Machine-learning estimates, not calculations

Q: What does ML-predicted r2SCAN+rVV10 give for Rh(001) on TaN-ended Ta2N(−12−11) (ε-Fe2N structure) (remark: this method has passed no lab check, and failed one on pairs that react)?
A: The work of separation is 5.67 J/m².

Task: estimate the ML-predicted r2SCAN+rVV10 result for tetragonal NbP(001)/cubic YPt2(100).
Answer: work of separation 3.48 J/m²

Q: What does ML-predicted r2SCAN+rVV10 give for cubic PdCu3(100)/cubic HoTl(110)?
A: The work of separation is 2.99 J/m².

Q: What does ML-predicted r2SCAN+rVV10 give for cubic InTe(111)/orthorhombic Ga(001)?
A: The work of separation is 1.06 J/m².

Q: What does ML-predicted r2SCAN+rVV10 give for hexagonal CaAgP(10-10)/rhombohedral RbSmO2(0001)?
A: The work of separation is 0.42 J/m².

Q: What does ML-predicted r2SCAN+rVV10 give for I4/mmm In(110) on Pa-3 MgTe2(100) (remark: this method failed a lab check: work of separation)?
A: The work of separation is 0.56 J/m².

Task: estimate the ML-predicted r2SCAN+rVV10 result for tetragonal YSi2(103)/trigonal Ti2O(10-10).
Answer: work of separation 3.44 J/m²

Task: estimate the ML-predicted r2SCAN+rVV10 result for orthorhombic ScAlN2(110) [wurtzite (10-10)]/rhombohedral MgAl2Se4(0001).
Answer: work of separation 0.41 J/m²

Q: What does ML-predicted r2SCAN+rVV10 give for cubic ScF3(110)/cubic K2PdCl6(110)?
A: The work of separation is 0.46 J/m².

Task: estimate the ML-predicted r2SCAN+rVV10 result for Fm-3m Co2FeAl(100) on Fm-3m NaCl(110) (remark: this method failed a lab check: work of separation).
Answer: work of separation 0.78 J/m²

Q: What does ML-predicted r2SCAN+rVV10 give for I4/m Ti4O5(100) on P63/mmc Ti2GaN(0001)?
A: The work of separation is 3.19 J/m².

Q: What does ML-predicted r2SCAN+rVV10 give for hexagonal TaGe2(10-10)/tetragonal Ba2OTe(001) (remark: this method failed a lab check: work of separation)?
A: The work of separation is 1.05 J/m².